# Surrogate-model predictions for materials that may not exist (not simulated directly)

formula; space group; theory; no(589 nm)
RbAu3CdC6N6; No. 149; ML-r2SCAN shifted to the HSE06 gap; 1.95
Rb2CeWN4; I-4; ML-r2SCAN shifted to the HSE06 gap; 2.77